Machine-learning estimates for real and hypothetical materials (not calculations).

compound; space group; case; functional; result
Sc8Ta8NbC7; P-3; -; ML-GGA-PBEsol; ρ(300 K) 67 μΩ-cm
AgCu2NbTe4; P-42m; (101) surface; ML-r²SCAN; IP 4.82 eV